Calculated results with some random noise added

| formula | space group | system | theory | remark | result |
|---|---|---|---|---|---|
| monoclinic ZrO2 | - | Al_Zr-Ta_Zr pair | approximate HSE06 hybrid DFT | the host may rearrange around Al_Zr–Ta_Zr(+2) | (+2/+1) charge transition level above the VBM 0.29 eV |
| 2H-WSe2 | - | Va_W-Va_W pair | approximate HSE06 hybrid DFT | v_W–v_W(-3) may not be converged | (-2/-3) charge transition level above the VBM 1.32 eV |
| zircon (ZrSiO4) | - | La_Zr-N_O pair | approximate HSE06 hybrid DFT | - | (+1/0) charge transition level above the VBM 2.17 eV |
| tetragonal rutile SnO2 | - | F_O-In_Sn pair | approximate HSE06 hybrid DFT | - | (+1/0) charge transition level above the VBM 0.48 eV |
| cubic diamond (C) | - | As_C-As_C pair | approximate HSE06 hybrid DFT | As_C–As_C(0) has rearranged away from the named sites; the host may rearrange around As_C–As_C(0); As_C–As_C(0) may not be converged; As_C–As_C(-1) has rearranged away from the named sites; the host may rearrange around As_C–As_C(-1); As_C–As_C(-1) may not be converged | (0/-1) charge transition level above the VBM 4.14 eV |
| monoclinic HfO2 | P21/c | Ca_Hf-La_Hf pair | approximate HSE06 hybrid DFT | the host may rearrange around Ca_Hf–La_Hf(-1) | (-1/-3) charge transition level above the VBM 2.2 eV |
| beta-Si3N4 | P63/m | C_Si-Ge_Si pair | approximate HSE06 hybrid DFT | - | (0/-1) charge transition level above the VBM 4.13 eV |
| wurtzite BeO | P63mc | Va_Be-Va_Be pair | approximate HSE06 hybrid DFT | v_Be–v_Be can rearrange into a lower defect | (-1/-2) charge transition level above the VBM 2.65 eV |
| h-BN | P63/mmc | Be on B's site next to Be on B's site | approximate HSE06 hybrid DFT | - | (-1/-2) charge transition level above the VBM 2.22 eV |
| ZrHfO4 | Pc | Al_Zr-Mg_Hf pair, chemically ordered alloy | approximate HSE06 hybrid DFT | the host may rearrange around Al_Zr–Mg_Hf(0); the host may rearrange around Al_Zr–Mg_Hf(-1); Al_Zr–Mg_Hf can rearrange into a lower defect | (0/-1) charge transition level above the VBM 1.62 eV |
| diamond cubic Si | - | C_Si-P_Si pair | approximate HSE06 hybrid DFT | - | (+1/0) charge transition level above the VBM 0.83 eV |
| A-La2O3 | - | F_O-N_O pair | approximate HSE06 hybrid DFT | F_O–N_O(+3) has rearranged away from the named sites; the host may rearrange around F_O–N_O(+3); F_O–N_O(+2) has rearranged away from the named sites; the host may rearrange around F_O–N_O(+2) | (+3/+2) charge transition level above the VBM 1.86 eV |
| diamond-cubic Ge | Fd-3m | B on Ge's site next to N on Ge's site | approximate HSE06 hybrid DFT | - | (0/-1) charge transition level above the VBM 0.33 eV |
| periclase (MgO) | - | N_O-Na_Mg pair | approximate HSE06 hybrid DFT | N_O–Na_Mg(+4) may not be converged | (+4/+3) charge transition level above the VBM 0.02 eV |
| B3 AlAs | - | Va_Al-Va_As pair | approximate HSE06 hybrid DFT | - | (+1/0) charge transition level above the VBM 0.96 eV |
| theta-Al2O3 | - | Si_Al-Va_O pair | approximate HSE06 hybrid DFT | Si_Al–v_O(+3) has rearranged away from the named sites | (+3/+1) charge transition level above the VBM 2.94 eV |